Estimates, from a fitted model

# ML-estimated electron effective mass [m₀]; ML-estimated melting point [kelvin]; ML-estimated Debye temperature [kelvins]; ML-estimated coefficient of linear thermal expansion [10⁻⁶/K]; ML-estimated indentation hardness [GPa]
Cd2Si = 0.155, 854, 273, 16.2, 3.1
AgGa5Se8 (Fd-3m) = 0.161, 1240, 224, 9.4, 2.8
InH3Br2O8 = 1.11, 558, 255, 32.6, 1.9
InMg3ScTe6 (R-3m, rhombohedral) = 0.54, 1236, 188, 12.9, 1.7
K4Bi2C2O9 = 0.83, 1053, 255, 25.0, 2.0
AlP0.5Sb0.5 = 0.390, 1592, 368, 4.2, 5.7
Cr2HfS5 = 1.07, 1644, 331, 10.7, 4.8
K2NaCl3 = 0.461, 920, 254, 38.7, 0.14